Fm-3m Ar(100) on Fm-3m MnS(100) / ML-r2SCAN+rVV10 (remark: this method failed a lab check) / ideal work of separation (W_sep) 0.16 J/m²
Fm-3m Ag(100) on Fm-3m Li2O(111) / ML-r2SCAN+rVV10 (remark: this method failed a lab check) / ideal work of separation (W_sep) 0.56 J/m²
Pm-3m KMgF3(100) on Pnma GeS(100) / ML-r2SCAN+rVV10 (remark: this method failed a lab check) / ideal work of separation (W_sep) 0.36 J/m²
Pm-3m LaMg(100) on Fm-3m PbTe(100), fit 2 / ML-r2SCAN+rVV10 (remark: this method failed a lab check) / ideal work of separation (W_sep) 1.81 J/m²
P63/mmc Tl(0001) on Pm-3m BaSnO3(100), fit 2 / ML-r2SCAN+rVV10 (remark: this method failed a lab check) / ideal work of separation (W_sep) 1.11 J/m²
C2/m TaSb2(001) on P63mc AlN(0001)A / ML-r2SCAN+rVV10 (remark: this method failed a lab check) / ideal work of separation (W_sep) 3.11 J/m²
P213 PtAl(111) on P4/nmm SnO(001) / ML-r2SCAN+rVV10 (remark: this method failed a lab check) / ideal work of separation (W_sep) 1.46 J/m²
Pbam Y4C5(100) on R-3m LiPb(10-11) / ML-r2SCAN+rVV10 (remark: this method failed a lab check) / ideal work of separation (W_sep) 1.35 J/m²
Pbam Ru5Si3(110) on Fm-3m Cu(111) / ML-r2SCAN+rVV10 (remark: this method failed a lab check) / ideal work of separation (W_sep) 3.66 J/m²
P63/m Si3N4(10-10) on P6/mmm YbSi2(10-11), fit 4 / ML-r2SCAN+rVV10 (remark: this method failed a lab check) / ideal work of separation (W_sep) 2.31 J/m²
P42/mnm TaO2(100) on P-3c1 Mg4Ta2O9(0001) / ML-r2SCAN+rVV10 (remark: this method failed a lab check) / ideal work of separation (W_sep) 0.53 J/m²
P6/mmm YSi2(10-10) on P4/nmm CaHBr(001) / ML-r2SCAN+rVV10 (remark: this method failed a lab check) / ideal work of separation (W_sep) 0.24 J/m²
Fm-3m DyH2(111) on F-43m NbFeSb(110) / ML-r2SCAN+rVV10 (remark: this method failed a lab check) / ideal work of separation (W_sep) 2.14 J/m²
C2/m Sr2Ru3O10(10-1) on P4mm PbTiO3(100) / ML-r2SCAN+rVV10 (remark: this method failed a lab check) / ideal work of separation (W_sep) 1.41 J/m²
P63/mmc Nb2GaC(10-10) on P212121 BaGeO3(001) / ML-r2SCAN+rVV10 (remark: this method failed a lab check) / ideal work of separation (W_sep) 0.76 J/m²
P63/mcm Hf5Ge3(0001) on Cmcm BaPdS2(010) / ML-r2SCAN+rVV10 (remark: this method failed a lab check) / ideal work of separation (W_sep) 2.83 J/m²
P21/c La2Si2O7(011) on I-42d CuBSe2(101) / ML-r2SCAN+rVV10 (remark: this method failed a lab check) / ideal work of separation (W_sep) 0.90 J/m²
R-3m RbLuS2(0001) on Pnnm InS(010) / ML-r2SCAN+rVV10 (remark: this method failed a lab check) / ideal work of separation (W_sep) 0.31 J/m²
P-3m1 CaMg2N2(0001) on I4/mmm Sr2TiO4(001) / ML-r2SCAN+rVV10 (remark: this method failed a lab check) / ideal work of separation (W_sep) 0.99 J/m²
R-3m NaN3(01-12) on P21/c Co2Al9(101) / ML-r2SCAN+rVV10 (remark: this method failed a lab check) / ideal work of separation (W_sep) 0.69 J/m²
P63/mmc BaAgSb(10-10) on C2/m Ga2O3(100) / ML-r2SCAN+rVV10 (remark: this method failed a lab check) / ideal work of separation (W_sep) 0.42 J/m²
Fm-3m TiN(100) on Pnma NiSi(001) / ML-r2SCAN+rVV10 (remark: this method failed a lab check) / ideal work of separation (W_sep) 1.82 J/m²
P-3m1 MgO2H2(0001) on R-3m LiCoO2(0001) / ML-r2SCAN+rVV10 (remark: this method failed a lab check) / ideal work of separation (W_sep) 1.22 J/m²
P-3m1 MgI2(0001) on Pca21 CoAsS(010) / ML-r2SCAN+rVV10 (remark: this method failed a lab check) / ideal work of separation (W_sep) 0.28 J/m²